Estimates, from a fitted model

For each compound: ML-estimated thermal conductivity [W/mK]; ML-estimated ΔH_f [eV/at.]
Eu2SrAs2 | 2.01 -1.4
BaGeP2 | 4.14 -0.72
AgYW2O8 | 1.93 -2.4
CsKI2 | 1.06 -1.7
SnMgAs2 | 5.6 -0.37
SrRuSe3 | 1.80 -1.0
Sn2LaNaO6 | 3.73 -2.5
Al0.94Ga0.06N | 38.4 -1.6
Sr2Ir0.96Ru0.04O4 | 3.23 -2.3
Eu2BaSb2 | 1.54 -1.3
aluminum monosulfide | 11.6 -1.2
BeAl1.99Cr0.01O4 | 31.2 -3.4
AlSiTe3 | 1.24 -0.37
Ga7Al2P9 | 29.6 -0.58
PdO0.99S0.01 | 17.9 -0.61
Zr1.12Ir0.98As0.225Sb0.675 | 5.8 -1.0
FeInSiO5 | 5.7 -2.3
CdCl0.02F1.98 | 3.65 -2.4
ZnSc2Se3.85Te0.15 | 2.05 -1.6
Ga2ZnGeTe6 | 1.50 -0.40
As4S7 | 2.22 -0.16
TaNiSeO | 4.67 -1.3
V1.92CoAu0.08 | 11.0 -0.15
Sc2Ge3Te6 | 1.18 -0.70
Ag9ScS6 | 0.309 -0.44
Pbam SnFe4Te4 | 1.70 -0.17
Al2BaS6Ge | 1.01 -1.4
O0.9N0.1 | 1.84 0.12
molybdenum(II) bromide (Fm-3m, no. 225) | 1.69 -0.72
Ni21Al6As2 | 15.1 -0.40
NiHfSb | 11.0 -0.67
Ag2SiSe3 | 0.216 -0.34